Crystal; Symmetry; Method; HSE06+D4 adsorption energy of hydrogen [eV]
(10-3) Na1 Sb1 surface; #14; an ML model of the study of adsorption in HSE06+D4 (starting from r2SCAN's structures); 0.48